A fitted model's guesses for known or invented materials (not first-principles results):

Calculations on the Mg-Rh compound MgRh (P4/mmm) with ML-r2SCAN meta-GGA yield a room-temperature resistivity of 4.7 μΩ-cm. Calculations on the Ta-Pd-Au compound TaPd12Au3 (P4/mmm) with ML-r2SCAN meta-GGA yield a room-temperature resistivity of 18.1 μΩ-cm. Calculations on BaSc8GaSn7Pt8Rh7 (Amm2) with ML-GGA-PBEsol yield a room-temperature resistivity of 34.7 μΩ-cm. With ML-GGA-PBEsol, we obtain for the Fe-Ni compound Fe7Ni (Im-3m) a room-temperature resistivity of 7.1 μΩ-cm. With ML-r2SCAN meta-GGA, we obtain for the magnesium scandium oxide Mg2ScO3 (Immm) a room-temperature resistivity of 25.5 μΩ-cm. Calculations on Mg5CBi2 (P-3m1) with ML-r2SCAN meta-GGA yield a room-temperature resistivity of 55 μΩ-cm. With ML-r2SCAN meta-GGA, we obtain for Zn2Cr8Si5Ge2 (Pmmn) a room-temperature resistivity of 69 μΩ-cm. With ML-GGA-PBEsol, we obtain for the Y-Pt compound Y3Pt4 (P-4m2) a room-temperature resistivity of 24.2 μΩ-cm. Calculations on NY2 (P4/mmm) with ML-GGA-PBEsol yield a room-temperature resistivity of 30.5 μΩ-cm. Calculations on dihafnium nitride (Hf2N) (Pnnm) with ML-r2SCAN meta-GGA yield a room-temperature resistivity of 28.3 μΩ-cm. With ML-r2SCAN meta-GGA, we obtain for the Sr-Ba-Zn compound SrBaZn3 (Cmcm) a room-temperature resistivity of 58 μΩ-cm. With ML-r2SCAN meta-GGA, we obtain for the bismuth iron telluride Bi2FeTe5 (I4/mmm) a room-temperature resistivity of 102 μΩ-cm. With ML-r2SCAN meta-GGA, we obtain for Sc2RuSn2 (C2/m) a room-temperature resistivity of 99 μΩ-cm. With ML-r2SCAN meta-GGA, we obtain for Ag2TiMnMoZn (C2/m) a room-temperature resistivity of 47 μΩ-cm. Calculations on the strontium scandium phosphide SrSc4P5 (P4/mmm) with ML-r2SCAN meta-GGA yield a room-temperature resistivity of 25.9 μΩ-cm. With ML-r2SCAN meta-GGA, we obtain for Y3SiS2 (Immm) a room-temperature resistivity of 18.6 μΩ-cm. Calculations on the manganese magnesium germanide Mn3MgGe2 (P6/mmm) with ML-GGA-PBEsol yield a room-temperature resistivity of 65 μΩ-cm. With ML-r2SCAN meta-GGA, we obtain for Nb4NiSi (P4/mcc) a room-temperature resistivity of 95 μΩ-cm. With ML-r2SCAN meta-GGA, we obtain for the Pd-Bi compound PdBi2 (Pa-3) a room-temperature resistivity of 32.9 μΩ-cm. Calculations on La12Mg15Nb2Tl3Ir8 (P3m1) with ML-GGA-PBEsol yield a room-temperature resistivity of 145 μΩ-cm. With ML-r2SCAN meta-GGA, we obtain for the Rh-Cu-In compound Rh5CuIn6 (Pmmn) a room-temperature resistivity of 13.1 μΩ-cm. With ML-r2SCAN meta-GGA, we obtain for Mn3Pd5 (P-1) a room-temperature resistivity of 15.8 μΩ-cm. With ML-GGA-PBEsol, we obtain for the Ni-Cu compound Ni3Cu13 (Amm2) a room-temperature resistivity of 3.02 μΩ-cm. Calculations on YbMg2ScCdGe3 (P4mm) with ML-GGA-PBEsol yield a room-temperature resistivity of 38.0 μΩ-cm. With ML-r2SCAN meta-GGA, we obtain for the osmium silicide Os2Si (Fm-3m) a room-temperature resistivity of 18.1 μΩ-cm. With ML-r2SCAN meta-GGA, we obtain for SrSi2IrRh (R3) a room-temperature resistivity of 26.2 μΩ-cm. Calculations on the Sr-Cu-Ti compound SrCu3Ti2 (C2/m) with ML-r2SCAN meta-GGA yield a room-temperature resistivity of 76 μΩ-cm. With ML-r2SCAN meta-GGA, we obtain for NbW3C3N (Pmm2) a room-temperature resistivity of 15.8 μΩ-cm. With ML-PBEsol with spin–orbit coupling, we obtain for the V-Rh compound VRh3 (P63/mmc) a room-temperature resistivity of 16.7 μΩ-cm. Calculations on Ti2PbC MAX phase with ML-r2SCAN meta-GGA yield a room-temperature resistivity of 15.8 μΩ-cm. With ML-r2SCAN meta-GGA, we obtain for CuGeAsTe (P21/c) a room-temperature resistivity of 63 μΩ-cm. With ML-r2SCAN meta-GGA, we obtain for the Dy-Pd-Ir compound DyPd4Ir4 (I4/mmm) a room-temperature resistivity of 25.0 μΩ-cm.